Approximate values: calculated results with some random noise added.

With approximate HSE06, the binding energy (positive if they attract) (Ca_Al(-1) + Cl_O(+1) → Ca_Al–Cl_O(0)) for the complex formed by a calcium atom occupying an aluminum lattice site and a chlorine atom occupying an oxygen lattice site (CaAl–ClO) in corundum (aluminium oxide) is 1.15 eV.
Next is Br-doped W at 900 K, where approximate r2SCAN puts the segregation energy at the deepest site at -2.82 eV.
For the energy relative to the main interface site (in place of Ge, in the interior of Ge) for Te substituting for Ge or Si at the Ge/Si(110) heterointerface (1.59×10¹⁴ per cm²), the approximate r2SCAN value is about -0.02 eV.
Checked the approximate HSE06 energy relative to the main interface site (as an interstitial, in the interior of Si0.75Ge0.25) for the Si0.75Ge0.25/Si(001) heterojunction with Cl incorporated interstitially at the interface (1.69×10¹⁴ per cm²) (remark: the alloy is an ordered stand-in) and got about 0.04 eV.
For the hole barrier from the lower sheet into the upper of 1L-ZrSSe/1L-HfS2 (remark: this method failed a lab check: barrier for holes), approximate r2SCAN+rVV10 with HSE06 band edges yields about -0.2 eV.
For the binding energy (positive if they attract) (B_Al(0) + v_Al(-3) → B_Al–v_Al(-3)) for the complex formed by a boron atom occupying an aluminum lattice site and a vacancy on the aluminum sublattice (BAl–VAl) in 2H-aluminium nitride (remark: B_Al–v_Al can rearrange into a lower defect; v_Al can rearrange into a lower defect), the approximate r2SCAN value is about 0.4 eV.
With the approximate r2SCAN functional, the upper bound on the migration barrier (in all three dimensions) for F migration by the interstitial mechanism in SnO (P4/nmm, tetragonal, charge -1) works out to 1.1 eV.
Checked the approximate r2SCAN+rVV10 with HSE06 band edges electron barrier for W(110) deposited on BaO-terminated BaZrO3(001) (remark: the interface didn't stay intact) and got about 1.5 eV.
If approximate HSE06 + SOC is used for the junction between InGaP (In fraction 0.625) and InGaP (In fraction 0.75) on a (001) InP substrate, the resulting electron barrier from the first layer into the second is about -0.09 eV.
Next is Be on Ga's site next to Te on As's site in CuAu-I ordered InGaAs2 (P-4m2, an ordered alloy), where approximate r2SCAN puts the lowest energy found relative to the nearest pair (charge 0, 4.84 Å apart) at 0.20 eV.
Within the approximate r2SCAN approximation, the metastable transition level above valence band (0/-1) for the complex formed by a magnesium atom occupying a hafnium lattice site and a strontium atom occupying a hafnium lattice site (MgHf–SrHf) in monoclinic hafnium zirconate (HfZrO4) (Pc, No. 7, an ordered alloy) takes the value 0.46 eV.
Next is tin hopping between interstitial positions in polar orthorhombic hafnium dioxide (net charge +4) (remark: r2SCAN's barrier changed by +0.41 eV from the smaller supercell to the larger, so it may not be converged in the cell's size), where approximate r2SCAN puts the migration barrier (along [0 0 1]) at 2.4 eV.
Within the approximate HSE06 approximation, the binding energy (positive if they attract) (Sr_Hf(-2) + Sr_Hf(0) → Sr_Hf–Sr_Hf(-2)) for the complex formed by a strontium atom occupying a hafnium lattice site and a strontium atom occupying a hafnium lattice site (SrHf–SrHf) in monoclinic hafnium dioxide (remark: the host may rearrange around Sr_Hf–Sr_Hf(-2); the host may rearrange around Sr_Hf(0)) takes the value 1.27 eV.
